{"formula": "ScAlAuAg", "sg": "P4mm", "xc": "ML-r²SCAN", "imaginary part of the dielectric constant due to interband transitions at 0.75 eV": 32.0}
{"formula": "Sr2HfZr8Al3Cu2", "sg": "Fmm2", "xc": "ML-r²SCAN", "imaginary part of the dielectric constant due to interband transitions at 0.75 eV": 50.4}
{"formula": "Fe9P8Rh4W", "sg": "P312", "xc": "ML-r²SCAN", "imaginary part of the dielectric constant due to interband transitions at 0.75 eV": 46.4}
{"formula": "VRuPt2", "sg": "I4/mmm", "xc": "ML-r²SCAN", "imaginary part of the dielectric constant due to interband transitions at 0.75 eV": 74}
{"formula": "Ti4Ir3Zn", "sg": "P4/mmm", "xc": "ML-r²SCAN", "imaginary part of the dielectric constant due to interband transitions at 0.75 eV": 39.8}
{"formula": "Zr5O6", "sg": "C2/m", "xc": "ML-r²SCAN", "imaginary part of the dielectric constant due to interband transitions at 0.75 eV": 37.4}
{"formula": "Cu3MgSc4O12", "sg": "Im-3", "xc": "ML-r²SCAN+U", "imaginary part of the dielectric constant due to interband transitions at 0.75 eV": 2.10}
{"formula": "Ba2Ag5Ga4", "sg": "Fmmm", "xc": "ML-r²SCAN", "imaginary part of the dielectric constant due to interband transitions at 0.75 eV": 50.4}